Surrogate-model predictions for materials that may not exist (not first-principles results).

Cs2MgUS4 (P2/m) | ML-r2SCAN+rVV10 | hole density of states mass: 3.62 m_e
SrLaO$_2$F (P2$_1$/m) | ML-DFT-r2SCAN | hole density of states mass: 6.8 m_e
Mg$_2$InAlO$_5$ (Cmcm) | ML-DFT-r2SCAN | hole density of states mass: 4.9 m_e
Na$_6$CoO$_4$ (P4$_2$/nmc) | ML-DFT-r2SCAN | hole density of states mass: 19.4 m_e
YAlSnO$_5$ (Pbam) | ML-DFT-r2SCAN | hole density of states mass: 7.3 m_e
C$_{32}$H$_{32}$Cl$_2$O$_3$ (C2) | ML-r2SCAN+rVV10 | hole density of states mass: 10.7 m_e
Au12H10O12Ba3 (C2/c) | ML-r2SCAN+rVV10 | hole density of states mass: 2.82 m_e
Mn$_4$CdCl$_{10}$ (P3) | ML-r2SCAN+U+rVV10 | hole density of states mass: 7.6 m_e
CoIr$_2$Pb$_6$F$_{21}$ (Cmmm) | ML-DFT-r2SCAN | hole density of states mass: 8.9 m_e
BaSbF$_7$ (P$\bar{1}$) | ML-DFT-r2SCAN | hole density of states mass: 12.4 m_e
Mg$_3$Ta$_4$O$_{12}$Br$_2$ (R$\bar{3}$m) | ML-DFT-r2SCAN | hole density of states mass: 6.0 m_e
C$_{10}$H$_{14}$CoO$_4$ (P2$_1$/c) | ML-r2SCAN+rVV10 | hole density of states mass: 12.2 m_e
Li4AgF5 (C2/m) | ML-DFT-r2SCAN | hole density of states mass: 9.6 m_e
TlZrF$_7$ (P2$_1$/c) | ML-DFT-r2SCAN | hole density of states mass: 17.8 m_e
BaZnN14 (Pnma) | ML-DFT-r2SCAN | hole density of states mass: 9.2 m_e
Rb$_2$NaHgGeSbTe$_6$ (P$\bar{3}$m1) | ML-r2SCAN+rVV10 | hole density of states mass: 2.89 m_e
K2LiSb3O9 (P21/c) | ML-DFT-r2SCAN | hole density of states mass: 11.8 m_e
Cs$_2$ScRe(CN)$_6$ (Fm$\bar{3}$m) | ML-r2SCAN+rVV10 | hole density of states mass: 5.5 m_e
B$_2$O$_3$ (Cmc2$_1$) | ML-DFT-r2SCAN | hole density of states mass: 5.6 m_e
LaGe$_2$ (P2$_1$/m) | ML-DFT-r2SCAN | hole density of states mass: 1.41 m_e
CaAg2ZnF6 (Pmmn) | ML-r2SCAN+U | hole density of states mass: 13.5 m_e
ordered Cs$_{0.8}$Li$_{0.2}$I (Immm) | ML-r2SCAN+rVV10 | hole density of states mass: 4.9 m_e
Na$_2$Ag(CO$_3$)$_2$ (P$\bar{1}$) | ML-DFT-r2SCAN | hole density of states mass: 8.7 m_e
MnAsO$_2$At (P2$_1$/m) | ML-DFT-r2SCAN | hole density of states mass: 2.20 m_e